Properties predicted by machine learning for possibly hypothetical materials (not calculations)

* Sb3H5AgOS2 in P21/c: ML-r²SCAN+rVV10 me* 0.53 m_0
* tetragonal ThLiAsO in P4/nmm: ML-r2SCAN me* 0.41 m_0
* CaZn2S3 in P-3m1: ML-r2SCAN me* 0.36 m_0
* triclinic Rb2YbSbWO8 in P1: ML-r2SCAN me* 41 m_0
* CsNaP3 in Fmmm: ML-r²SCAN+rVV10 me* 0.58 m_0
* orthorhombic rubidium magnesium hydride in Pnma: ML-r2SCAN me* 0.50 m_0
* rhombohedral Cu2(SeO4)3 in R-3: ML-r2SCAN me* 8.8 m_0
* monoclinic C17H15N2O2 in Cc: ML-r²SCAN+rVV10 me* 7.7 m_0
* Rb2K3PuO6 in C2/m: ML-r²SCAN+U me* 24.4 m_0
* rhombohedral MgMn(BO3)2 in R-3: ML-r²SCAN+U me* 6.7 m_0
* trigonal Mg2Zn2Ta2O9 in P-3c1: ML-r2SCAN me* 1.21 m_0
* monoclinic Ca6Y2Ga4S15 in Cc: ML-r²SCAN+rVV10 me* 1.26 m_0
* triclinic Re16H15In3O4 in P-1: ML-r²SCAN+rVV10 me* 2.8 m_0
* Lu2Zr2O7 in Amm2: ML-r2SCAN me* 0.87 m_0
* rhombohedral Hf3Fe4Sn2Sb2PtO18 in R3: ML-r²SCAN+U me* 3.1 m_0
* orthorhombic Cs2LiAlP2 in Ibam: ML-r²SCAN+rVV10 me* 0.52 m_0